Output of a DFT surrogate for real and hypothetical materials:

When trigonal LaInIrO₆ (P-31c, trigonal) (T = 300 K) is calculated with ML-r2SCAN meta-GGA, the median MFP of heat-carrying phonons is 20.5 nm. We ran ML-r2SCAN meta-GGA on orthorhombic Cu₄Au₄Zn₃ (Immm, orthorhombic) and found that its solar absorptivity of the opaque material is 18.1 %. We ran ML-r2SCAN+U on NiCr7O12 (R3c) and found that its ΔEf with SOC is -2.20 eV/atom. When triclinic Ca₂Sn₃O₈ (P-1, triclinic) (T = 300 K) is calculated with ML-r2SCAN meta-GGA, the percentage contribution of four-phonon processes to the scattering of heat-carrying phonons is 3.71.